non-crystalline hafnium germanium strontium oxynitride (Ge/(Hf+Ge+Sr) = 0.21, Sr/(Hf+Ge+Sr) = 0.07, N/(N+O) = 0.2); ML-r2SCAN (remark: a learned potential made the glass); static dielectric constant: 17.7
non-crystalline Si$_{0.57}$Ti$_{0.26}$Al$_{0.17}$O$_{1.92}$; ML-r²SCAN+rVV10 (remark: a learned potential made the glass); formation energy: -3.06 eV/atom
fcc germanium, isolated Rh solute atom; ML-r2SCAN; heat of solution from its element: -0.48 eV
ZrAg$_6$Ga in P$\bar{6}$m2; ML-r2SCAN; bulk modulus: 111 GPa